However they are worded, all statements below give machine-learned estimates of the named method's results, not calculations or measurements. Some random noise has been added.

The minimum segregation energy (interface minus semiconductor interior, at the most favourable site) for interstitial W sitting between the Rh (fcc) film and the Si (111) surface (remark: an idealized interface), according to ML-r2SCAN, is -2.4 eV.
In this work, the segregation energy per atom (most stable interface position minus a position inside the semiconductor) for a substitutional Al atom where ZrVSi meets Si (110) (remark: an idealized interface) at the ML-r2SCAN level is about -2.0 eV.
In the case of a single Ta interstitial at an interface site in the Y₅Ge₃/Si (100) stack (remark: an idealized interface), the dopant segregation energy (best interface site relative to the semiconductor interior, negative if the interface is preferred) from ML-r2SCAN is -1.9 eV.
Property: segregation energy (dopant energy at the best interface site minus that inside the semiconductor); system: one H atom in an interstitial position at the buried interface of NiSi₂ (fluorite type)-covered Si (110) (remark: an idealized interface); ML-r2SCAN value: -0.2 eV.
For an interstitial Li atom at an interface site in the VN (rock salt)/Si (111) stack (remark: an idealized interface), ML-r2SCAN gives the dopant segregation energy (best interface site relative to the semiconductor interior, negative if the interface is preferred) as about -0.73 eV.
Note that the ML-r2SCAN interfacial dopant segregation energy for a single C atom replacing Ge at the interface of Ru on Ge (110) (remark: an idealized interface) is about -1.0 eV.
Note on a substitutional Be atom placed at the Ti₂Cu₃-on-Si (110) interface (remark: an idealized interface): interfacial segregation energy (energy at the preferred interface site, taking the semiconductor interior as zero) with ML-r2SCAN is about -1.7 eV.
The dopant segregation energy (positive if the dopant prefers the semiconductor interior to every interface site) obtained with ML-r2SCAN for the La₅Si₃ (relaxed from COD 1531377)/Si (100) interface with an extra Zn atom between lattice sites (remark: an idealized interface) is about -1.9 eV.
Note on an extra W atom between lattice sites at the boundary between Si (111) and a film of Sn (white tin) (remark: an idealized interface): minimum segregation energy (interface minus semiconductor interior, at the most favourable site) with ML-r2SCAN is -1.31 eV.
Density functional theory with ML-r2SCAN puts the solute segregation energy (energy with the dopant at its preferred interface site less that with it in the semiconductor) for the Mg-on-Si substitution sitting between the Fe₃Si film and the Si (111) surface (remark: an idealized interface) at -2.4 eV.
The short answer is that the ML-r2SCAN dopant segregation energy for ZrNi₂Si₂ on Si (100) with a single B atom replacing Si at the interface (remark: an idealized interface) is -0.78 eV.
ML-r2SCAN predicts the minimum segregation energy (interface minus semiconductor interior, at the most favourable site) for substitutional Se at the boundary between Si (111) and a film of Ta₂Co (remark: an idealized interface) to be about -2.1 eV.
